Machine-learning estimates, not calculations

P63/m Nb3Se4(11-20) on Pnma PtSi(011) | ML-estimated r2SCAN+rVV10 | separation work 0.9 J m-2
film of Zr5Al3C (10-10) on W2B (001) | ML-estimated r2SCAN+rVV10 | separation work 4.6 J m-2
film of CoPt (001) on ZrMo2O8 (20-1) | ML-estimated r2SCAN+rVV10 (remark: this method failed a lab check: work of separation) | separation work 2 J m-2
film of AuBr (001) on MgSiAs2 (101) | ML-estimated r2SCAN+rVV10 | separation work 0.3 J m-2